Within an ML model of a dielectric-dependent hybrid with spin–orbit coupling, the β-Ga1.5In0.5O3/β-Ga1.5Al0.5O3 heterojunction, pseudomorphic on β-Al0.25In0.25Ga1.5O3(−201) (remark: this method failed a lab check) is found to have a conduction-band offset (β-Al0.5Ga1.5O3 minus β-In0.5Ga1.5O3) of 0.42 eV.

the Ti2CuSn3In2 (112) surface (#115) was studied in an ML model of the study of adsorption in HSE06 (starting from r2SCAN's structures), where its ΔE_H* (HSE06) equals -0.54 eV.

Within ML-DFT-HSE06, NaCu(IO3)3 (P-1) is found to have a high-frequency relative permittivity of 3.54.

Be2CoTe3 (#44) was studied in ML-G0W0 with spin-orbit coupling, where its estimated bandgap equals 1.64 eV.

Within ML-DFT-r2SCAN, glassy La0.53Al0.47O0.913N0.391 (remark: a learned potential made the glass) is found to have a dielectric constant κ (static) of 20.1.

the cubic gadolinium oxide (110)/cubic barium telluride (100) interface was studied in ML-r2SCAN+rVV10 with HSE06 band edges (remark: 4f levels left out), where its valence-band offset (Gd2O3 minus BaTe) equals -2.15 eV.

Within ML-DFT-r2SCAN, ordered Sn0.5Ge0.5CuS2 (#152) (remark: without LO-TO splitting) is found to have a top zone-centre optical mode of 361 1/cm.

Within ML-r2SCAN with HSE06 band edges, Si_Al in Sr2GaAlS5 (#36) (remark: further charges may be stable) is found to have an E(+1/0) - E_VBM of 1.95 eV.

Within ML-DFT-r2SCAN, neutral V_C in Zr3Ni2C (#213) (at the C-rich extreme) is found to have a defect formation enthalpy ΔH_f of 1.72 eV.

RuAl(110) on CaF2(110) (fluorite structure) was studied in ML-r2SCAN+rVV10 (remark: this method failed a lab check), where its separation work equals 0.56 J/m^2.

Within ML-DFT-r2SCAN, LaLi3Zn2 (#8) is found to have an elastic shear modulus of 14.3 GPa.

Within ML-DFT-r2SCAN, ordered Mg0.5Zn0.5SiN2 (#2) is found to have an ε_elec from r2SCAN of 4.41.

Within ML-r2SCAN+rVV10, glassy (HfO2)0.598(SrO)0.371(B2O3)0.031 (remark: a learned potential made the glass) is found to have a density (d) of 7.14 g cm⁻³.

Ba2MoO3F4 (#9) was studied in ML-DFT-r2SCAN, where its ε_s equals 14.3.

Within ML-HSE06 with spin–orbit coupling, InAs0.9375Sb0.0625/In0.1875Al0.6875Ga0.125As0.125Sb0.875 on InP(001) (remark: this method failed a lab check) is found to have a valence-band offset (InAs0.9375Sb0.0625 minus In0.1875Al0.6875Ga0.125As0.125Sb0.875) of -0.32 eV.

Within ML-DFT-r2SCAN, Ba5RhAg2 (C2/c) is found to have a ħω_p of 1.60 eV.

cubic cesium fluoride (100) contacted by tetragonal zirconium dihydride (101) was studied in ML-r2SCAN+rVV10 with HSE06 band edges (remark: this method failed a lab check), where its electron Schottky barrier equals 0.86 eV.

melt-quenched amorphous Ga70Sb30 (at.%) was studied in an ML model of a learned potential, where its mass per unit volume equals 5.15 g cm⁻³.

Within an ML model of a dielectric-dependent hybrid with spin–orbit coupling, KNbO3/LaInO3 on Ba0.5Pb0.5HfO3(001) (remark: this method failed a lab check) is found to have a valence-band offset (KNbO3 minus LaInO3) of 0.33 eV.

V_P in BGaP2 (#160) (at the allowed chemical potentials that minimize its formation energy) was studied in ML-r2SCAN with HSE06 band edges (remark: further charges may be stable), where its formation energy with the Fermi level at midgap equals 2.81 eV.

Within ML-r2SCAN+rVV10, glassy Al0.76Si0.15B0.09O0.676N0.599 (remark: a learned potential made the glass) is found to have an E of 186 GPa.

LuGa2O4F (#123) was studied in ML-DFT-r2SCAN, where its ε_s equals 15.3.

Within an ML model of a dielectric-dependent hybrid with spin–orbit coupling, La0.5Y0.5InO3/SrZrO3 on Ca0.5Pb0.5HfO3(001) (remark: this method failed a lab check) is found to have a valence-band offset (La0.5Y0.5InO3 minus SrZrO3) of 0.71 eV.

Within ML-DFT-r2SCAN, Ti3Pd2Cu2As4 (#2) is found to have a compression modulus of 130 GPa.